- KBaPdTaO$_6$ (space group F-43m): ML-r2SCAN+rVV10 speed of sound (transverse waves) 3.91 km s⁻¹
- Cu$_{14}$Ni$_8$Pd (space group C2): ML-r2SCAN+rVV10 speed of sound (transverse waves) 2.63 km s⁻¹